Every entry in this file is a machine-learned estimate of what the listed functional would return, not a calculated or measured result. Some random noise has been added.

The relaxed film-substrate work of separation for a film of Pt(111) on Pt-terminated delafossite-type PtCoO₂(0001) with 6.3e14 B atoms per square centimetre at the interface (remark: not checked against measurements), according to estimated r²SCAN, is 3.81 J m⁻².
The short answer is that the estimated r²SCAN dopant segregation energy (positive if the dopant prefers the semiconductor interior to every interface site) for the W_i defect placed at the Zn₀.₇Zr₀.₃O₁.₃-on-Si(100) interface (remark: an idealized interface; a learned potential made the glass) is about 0.18 eV.
Method: estimated HSE06; property: binding energy (positive if they attract) (between neutral defects); structure: a Hf substitutional on Si complexed with N in an interstitial position in zinc blende Si$_{0.5}$Ge$_{0.5}$ (atomically ordered alloy); value: 1.85 eV.
With exchange and correlation described by estimated HSE06, the E$_{bind}$ (neutral defects, positive means attraction) for a substitutional Na impurity next to a substitutional In impurity in Ge is 0.8 eV.
Using estimated r²SCAN, we find that the interface segregation energy for Be occupying one Si site sitting between the ZrAg film and the Si(100) surface (remark: an idealized interface) is -1.8 eV.
In estimated r²SCAN, the segregation energy per dopant atom associated with C at a site normally held by Si located at the Si(100)/SnO₂ boundary (remark: an idealized interface; a learned potential made the glass) is about -1.95 eV.
For the Co(0001)-on-rock salt-type LiF(001) interface carrying 7.9 atoms of Cr per square nanometre (remark: this method failed a lab check: a work of adhesion's change between two substrates), the estimated r²SCAN+rVV10 relaxed adhesion energy (work per area to split the interface, minimized over which surface keeps the impurity) is 1.09 J m⁻².
Next is Fe(110) on rock salt-type NaCl(110) with 6.1 Al atoms per square nanometre between them (remark: this method failed a lab check: a work of adhesion's change between two substrates), where estimated r²SCAN+rVV10 puts the relaxed adhesion energy (work per area to split the interface, minimized over which surface keeps the impurity) at about 0.8 J m⁻².
The estimated r²SCAN result for the segregation energy (energy change on moving the dopant from inside the semiconductor to its most stable interface site) of the B_i defect placed at the Nb-on-Si(110) interface (remark: an idealized interface) is about -3.3 eV.
When the Pd(001)/TiO₂(110) (rutile type) interface with H at an areal density of 2.0 nm^-2 (remark: this method failed a lab check: a work of adhesion's change between two substrates) is treated with estimated r²SCAN+rVV10, the relaxed separation work (lower of the values for leaving the impurity on the film or on the substrate) is about 1.3 J m⁻².
As for the Ta–Sc complex (Ta_Si–Scᵢ) in zinc blende Si₀.₅Ge₀.₅ (compositionally ordered alloy), the pair binding energy for neutral pair from neutral constituents (energy cost of separating the pair) with estimated HSE06 comes out at 2.25 eV.
Evaluating the interface segregation energy for substitutional N on the Si site located at the Si(110)/NiSi₂ boundary (remark: an idealized interface) with estimated r²SCAN gives about -1.8 eV.
For wurtzite-type ZnO(10-10) coated with Sn(100), with 3.4e14 atoms/cm² of C at the boundary (remark: this method failed a lab check: a work of adhesion's change between two substrates), we find the estimated r²SCAN+rVV10 relaxed adhesion energy (work per area to split the interface, minimized over which surface keeps the impurity) to be about 0.88 J m⁻².
